A fitted model's guesses for known or invented materials (not first-principles results):

ML-r2SCAN predicts that GaAgSc₃ (space group No. 15) has a solar absorptance αs (opaque) of 44.9 %.